Ta2GeS4's ML-estimated thermionic work function is 4.89 electronvolts.